Rough figures, taken from calculations and perturbed at random

- α-Al2O3, empty O lattice site with a single Ge atom replacing Al as its nearest neighbour: approximate HSE06 (remark: Ge_Al–v_O can rearrange into a lower defect) (0/-1) level measured from the valence band maximum 6.4 eV
- monoclinic HfO2, one Sn atom in place of a host Hf atom in the first coordination shell of one Cu atom in an interstitial position: approximate HSE06 binding energy for Sn_Hf(0) + Cu_i(+2) → Sn_Hf–Cu_i(+2) -0.08 eV
- wurtzite GaN, Sc-on-Ga substitution directly beside the P-on-N substitution: approximate HSE06 (remark: P_N–Sc_Ga(+6) can rearrange into a lower defect; P_N–Sc_Ga(+6) may not be converged) binding energy (positive if they attract) (P_N(+1) + Sc_Ga(0) + 5 h⁺ → P_N–Sc_Ga(+6)) 0.51 eV
- bulk 2H-MoS2, P on S's site next to P on S's site: approximate HSE06 (remark: P_S–P_S(-1) has its parts in two layers; P_S–P_S(-2) has its parts in two layers) position of the -1/-2 level above the VBM 0.33 eV
- alpha-quartz GeO2, nearest-neighbor pair of substitutional Y on the Ge sublattice and P at a Ge site: approximate HSE06 transition level above valence band (+1/0) 1.52 eV
- HfZrO4 [Pc], W_Hf-Y_Hf complex, an ordered alloy: approximate HSE06 transition level above valence band (0/-1) 3.52 eV
- monoclinic ZrO2, Cl atom occupying an O site paired with a V_O vacancy: approximate HSE06 binding energy (positive if they attract) (Cl_O(0) + v_O(-1) → Cl_O–v_O(-1)) 0.4 eV
- 4H-SiC [P63mc], O substituting for C and substitutional P on the Si site side by side: approximate HSE06 complex binding energy, O_C(+1) + P_Si(+1) → O_C–P_Si(+2) 0.61 eV
- β-Ga2O3 [C2/m], F-on-O substitution in the first coordination shell of the V_Ga defect: approximate HSE06 (remark: v_Ga can rearrange into a lower defect) binding energy (positive if they attract) (Fermi level at the conduction band's bottom) 2.68 eV
- cubic BN, Pd_i [+2], unpaired electrons: 2: approximate r2SCAN (remark: If the spin changes on the way, to 0 unpaired electrons, the barrier in r2SCAN could be as low as 2.29 eV; In HSE06 the form with 0 unpaired electrons is 0.10 eV lower, and its own barrier is 2.36 eV) activation energy for migration (in all three dimensions) 2.49 eV
- zinc-blende GaAs, complex of arsenic replacing a gallium atom and oxygen at an arsenic site: approximate HSE06 transition level above valence band (+1/-1) 1.45 eV
- β-Si3N4, B_Si substitutional defect with a single B atom replacing Si as its nearest neighbour: approximate HSE06 binding energy of the -2 complex -0.76 eV
- hexagonal La2O3, substitutional Zr on the La site directly beside interstitial O: approximate HSE06 (remark: the host may rearrange around Zr_La–O_i(-3)) binding energy with the Fermi level at the conduction band's bottom 0.64 eV
- wurtzite AlN, N monovacancy paired with substitutional Zr on the Al site at nearest-neighbour distance: approximate HSE06 +1/0 level relative to the VBM 3.57 eV
- ZrSiO4 [I41/amd], N on O's site next to Y on Zr's site: approximate HSE06 complex binding energy for total charge -2 -0.9 eV
- zircon-type HfSiO4, H interstitial next to an extra, interstitial H atom: approximate HSE06 distance of the +2/0 level below the conduction band 3.8 eV
- bixbyite Y2O3, substitutional N on the O sublattice paired with N replacing an O atom: approximate HSE06 CBM-referenced depth of ε(+2/+1) 2.62 eV
- WS2 [P63/mmc], interstitially diffusing H in the +1 charge state, bulk 2H: approximate HSE06 long-range migration barrier (within the (0 0 1) plane) 0.45 eV
- ZnO [P63mc], vanadium migration by the interstitial mechanism, wurtzite, charge +2, unpaired electrons: 3: approximate DFT (r2SCAN) (remark: In r2SCAN a form with the displaced host atom further from the guest, or the host further rearranged, lies up to 0.2 eV below the lowest compact form; At the lowest form or the saddle a carrier is only weakly bound, and spreads over much of the supercell) migration barrier (within the (0 0 1) plane) 0.87 eV
- LiTaO3 [R3c], C_int carrying total charge +4, rhombohedral: approximate r2SCAN (remark: In r2SCAN a form with the displaced host atom further from the guest, or the host further rearranged, lies up to 0.2 eV below the lowest compact form) long-range migration barrier (in all three dimensions) 1.17 eV
- garnet Y3Al5O12, Cr on interstitial sites with charge +3, unpaired electrons: 3: approximate r2SCAN kinetic barrier to long-range diffusion (in all three dimensions) 1.07 eV
- cuprite Cu2O, Cu vacancy next to a V_O vacancy: approximate HSE06 0/-1 level relative to the VBM 0.86 eV
- Nb, vacancy-assisted Pd on Nb sites (with V_Nb), bcc: approximate r2SCAN migration barrier (in all three dimensions) 1.37 eV
- zinc-blende InP, S on P's site next to a vacancy of P: approximate HSE06 (remark: the host may rearrange around S_P–v_P(0)) pair binding energy at total charge 0 0.56 eV
- α-quartz SiO2, 1NN complex of one S atom in place of a host O atom with a single Zr atom replacing Si: approximate HSE06 equilibrium binding energy at mid-gap -0.29 eV
- anatase TiO2 [I41/amd], substitutional F on the O sublattice next to N on the O site: approximate HSE06 binding energy with the Fermi level at the conduction band's bottom 0.13 eV
- tetragonal SrTiO3 [I4/mcm], La on Sr's site next to Mg on Ti's site: approximate HSE06 (remark: sensitive to the host's soft mode; the perfect host can distort, which the reference lacks; the host may rearrange around La_Sr–Mg_Ti(+1); the host may rearrange around Mg_Ti(0)) binding energy (positive if they attract) (La_Sr(+1) + Mg_Ti(0) → La_Sr–Mg_Ti(+1)) -0.28 eV
- zinc-blende SiGe, C on Si's site next to interstitial O, an ordered alloy: approximate HSE06 (remark: C_Si–O_i(0) can rearrange into a lower defect; C_Si(0) can rearrange into a lower defect) E_B (neutral) 0.27 eV
- cubic Sc2O3, F substituting for O and substitutional Zr on the Sc site side by side: approximate HSE06 ε(-1/-2) above the valence band maximum 5.44 eV
- rhombohedral LaAlO3, nearest-neighbor pair of an O vacancy and a Hf_Al substitution: approximate HSE06 fixed-charge binding energy for Hf_Al(+1) + v_O(+1) → Hf_Al–v_O(+2) -0.47 eV
- cubic CdTe, P_Te substitution beside a P_Te substitution: approximate HSE06 (remark: a lower state of P_Te–P_Te(+1) may be missing) +1/-2 transition level relative to the CBM (downward) 0.92 eV
- bixbyite In2O3, N on O's site next to W on In's site: approximate HSE06 (remark: the host may rearrange around N_O–W_In(+5); N_O–W_In(+5) may not be converged) transition level above valence band (+5/+4) 0.5 eV